Estimates for ideal, clean interfaces

Task: estimate the ML-predicted r2SCAN+rVV10 result for SnF3(100) [Fm-3m] with a NdSF(001) [P4/nmm] overlayer.
Answer: work per unit area to separate the interface into two free surfaces 0.5 J/m^2

Q: What does ML-predicted r2SCAN+rVV10 give for ZrO2(100) [Pca21] with a Mo3Ga(100) [Pm-3n] overlayer (remark: this method failed a lab check: work of separation)?
A: The work per unit area to separate the interface into two free surfaces is 2.2 J/m^2.